Surrogate-model predictions

surrogate r2SCAN+rVV10 gives the tetragonal ZrO2(100)/cubic Bi12SiO20(110) interface a work of separation of 1.5 J/m^2.
surrogate r2SCAN+rVV10 gives the cubic Mg3NF3(100)/tetragonal ZrO2(001) interface a work of separation of 1.1 J/m^2.
surrogate r2SCAN+rVV10 gives the hexagonal CoSn(0001)/orthorhombic Al4CO4(110) interface (remark: this method failed a lab check: work of separation) a work of separation of 1.1 J/m^2.
surrogate r2SCAN+rVV10 gives the orthorhombic CuSe2(010)/hexagonal WB2(0001) interface a work of separation of 4 J/m^2.
surrogate r2SCAN+rVV10 gives the scheelite-structured CaMoO4(001)–Al(111) interface (remark: this method failed a lab check: a work of adhesion's change between two substrates) a work of separation of 0.8 J/m^2.
surrogate r2SCAN+rVV10 predicts that Im-3m K(100) on P-6m2 ZrTe(11-20) has a work of separation of 0.6 J/m^2.
surrogate r2SCAN+rVV10 predicts that the rhombohedral Sr3V2O8(01-12)/hexagonal InN(10-10) interface has a work of separation of 1.5 J/m^2.
surrogate r2SCAN+rVV10 gives the rock salt-structured MgO(110)–Os(0001) interface (remark: this method failed a lab check: a work of adhesion's change between two substrates) a work of separation of 2.4 J/m^2.
surrogate r2SCAN+rVV10 predicts that the rhombohedral Pt3Te4(0001)/orthorhombic ScSi(111) interface has a work of separation of 1 J/m^2.
surrogate r2SCAN+rVV10 gives the orthorhombic SrHfO3(001)/tetragonal Zn3P2(100) interface a work of separation of 1.2 J/m^2.
surrogate r2SCAN+rVV10 predicts that the orthorhombic Ni2Si(100)/tetragonal Bi2O2Te(112) interface (remark: this method failed a lab check: work of separation) has a work of separation of 1.8 J/m^2.
surrogate r2SCAN+rVV10 gives the Ca-terminated orthorhombic perovskite-structured CaSnO3(010)–Ir(001) interface (remark: this method failed a lab check: a work of adhesion's change between two substrates) a work of separation of 1.4 J/m^2.
surrogate r2SCAN+rVV10 predicts that R-3 CrCl3(0001) on Fm-3m Li2Se(110) has a work of separation of 0.2 J/m^2.
surrogate r2SCAN+rVV10 predicts that Fd-3m Ge(100) on P213 RuSi(110) has a work of separation of 2.2 J/m^2.
surrogate r2SCAN+rVV10 predicts that the cubic LuPd(100)/tetragonal ZnSb2O6(100) interface (remark: this method failed a lab check: work of separation) has a work of separation of 4.8 J/m^2.
surrogate r2SCAN+rVV10 predicts that the rhombohedral Pt3Te4(0001)/tetragonal In(101) interface has a work of separation of 0.7 J/m^2.